compound; functional; barrier height for holes going from the film to the substrate [eV]
Fm-3m LiCl(100) on R-3m AgScO2(0001), fit 3; ML-r²SCAN+rVV10 with HSE06 band edges; -3.5